Estimates, from a fitted model

# ML-estimated thermal conductivity κ [W/(cm K)]; ML-estimated modulus of elasticity [gigapascals]; ML-estimated enthalpy of formation ΔH_f [eV/atom]
MnGeO | 0.073 109 -1.22
Sr0.1Ba0.9Ga2GeSe6 | 0.0063 50 -1.00
TeS | 0.0191 32.5 0.00
Sr3GaP2.91As0.09 | 0.0156 72 -1.13
CeNd12Mn4 | 0.0134 44.1 -0.05
Ga2Rh | 0.219 174 -0.57
CaSiAs2 | 0.050 62 -0.69
BaAl2In2Ge2Te7 | 0.0056 36.6 -0.61
TiInSb | 0.123 110 -0.41
Dy3Se4 | 0.0300 91 -2.11
RbSe3 | 0.0077 21.9 -0.57
LiY0.18Lu0.82F4 | 0.0383 91 -4.03
Ni1.99Mg0.01SiO4 | 0.073 235 -2.08
LiY0.93Er0.07F4 | 0.0493 91 -4.06
TeBr2 | 0.0097 19.0 -0.32
Mg3Fe2Ge3O12 | 0.059 200 -2.29
Ti0.3Zr0.7Se2 | 0.0297 54 -1.40
CdSn0.94Si0.06As2 | 0.0437 64 -0.14
MoSe0.72Te1.28 | 0.133 74 -0.47
K1.84Rb0.16Cr2O7 | 0.0158 24.9 -1.92
SnPbSe2 | 0.0095 63 -0.46
MgGeAs2 | 0.084 71 -0.34
Sr2Ir0.85Pt0.15O4 | 0.0186 132 -2.25
NaCdP | 0.0243 63 -0.45
CeHO5P | 0.0362 91 -2.77
Sr2GeS4 (Pnma) | 0.0135 47.2 -1.64
Zr1.12Ir0.931Pd0.049Sb0.9 | 0.070 177 -1.00
Ga2SiSe | 0.071 88 -0.36
TbAsO3 | 0.0252 117 -2.74
Ce0.69Nd0.31O1.885 | 0.058 200 -3.77
VSbTe2O | 0.0107 52 -0.81